Formula	Space group	Functional	Remark	Result
Mo7As8Se14	P3	ML-HSE06 hybrid DFT	-	estimated band gap 1.40 eV
Zn2Fe2SiSnP8	I-4	ML-r2SCAN+rVV10	-	bulk modulus K 119 GPa
LiScIrP(111) slab	F-43m	ML-r2SCAN meta-GGA	-	surface energy 1.12 J/m2
GaSe(0001) [P63/mmc] with a hexagonal NbSe2(0001) overlayer	-	ML-r2SCAN+rVV10 with HSE06 band edges	this method failed a lab check	n-type Schottky barrier 1.77 eV